The numbers that follow are not calculations or measurements: all are machine-learned estimates of what the specified method would give. Some random noise has been added.

The predicted binding energy E_b for neutral defects (positive if bound) for the Au_Ge-Fe_Ge associate in α-Ge, using ML-predicted DFT-HSE06, is 0.3 eV.
At the ML-predicted DFT-HSE06 level, the binding energy Eb for neutral pair from neutral constituents (positive means attraction) for a ruthenium–gold defect pair (RuGa–AuGa) in zinc blende GaAs (No. 216) is about 0.7 eV.
Turning to TiCu on Si (001) with one N atom in place of a host Si atom at the interface (remark: an idealized interface), the ML-predicted DFT-r2SCAN interfacial segregation energy amounts to -2.7 eV.
Density functional theory with ML-predicted DFT-HSE06 puts the complex binding energy (neutral defects, positive if bound) for a Co–N defect pair (Co_i–N_i) in rutile tin dioxide at about 3.0 eV.
What does ML-predicted DFT-HSE06 give for the Eb for neutral pair from neutral constituents (energy cost of separating the pair) of the vacancy-Pd pair (V_{Zr}–Pd_{Zr}) in HfZrO4 (Pc, an ordered alloy)? 0.8 eV.
Applied to Au (001) on Sc$_{2}$O$_{3}$ (110) (bixbyite type) with 12.5 atoms of Mg per square nanometre trapped beneath the film (remark: this method failed a lab check: a work of adhesion's change between two substrates), ML-predicted r2SCAN+rVV10 gives the interfacial work of separation as 2.0 J m-2.
In this work, the pairing energy for neutral defects (positive means attraction) for interstitial silver next to a bismuth-for-gallium substitution (Ag_i–Bi_Ga) in GaN at the ML-predicted DFT-HSE06 level is about 0.67 eV.
For the vacancy-dopant cluster binding energy (amount by which the neutral cluster lies below all its isolated neutral parts) for a monovacancy with two Sb and two In substituted in its first shell in silicon-I, the ML-predicted DFT-HSE06 value is about 6.4 eV.
